Estimates, from a fitted model

Columns: ML-estimated c-axis lattice constant [Å]; ML-estimated shear modulus [GPa]
NaCaNiF6 (space group #163): 8.91 22.3
ClAl2Pd4.96Pt0.04 (space group #139): 10.34 42.6
K2HgTe2 (space group #139): 15.23 7.6
Mg2CrSi2Rh5 (space group #127): 4.312 83
TaTl3O8 (space group #121): 9.77 49.6
Li4O3 (space group #141): 10.42 52
YbGa3Pd2 (space group #191): 4.139 45.9
Pr2Pd2Sn (space group P4/mbm): 3.675 28.2